Predictions of a model fitted to DFT

* P63/mmc WSe2(0001) on Pna21 ZnSiN2(100): ML-r²SCAN+rVV10 with HSE06 band edges valence offset (film less substrate) 1.83 eV